Machine-learning estimates, not calculations

## monoclinic HfO2 in P21/c, Ba on Hf's site next to Sr on Hf's site
estimated HSE06 hybrid DFT results
binding energy E_b for Ba_Hf[0] + Sr_Hf[0] ⇌ (Ba_Hf-Sr_Hf)[0] (positive if bound): 1.71 eV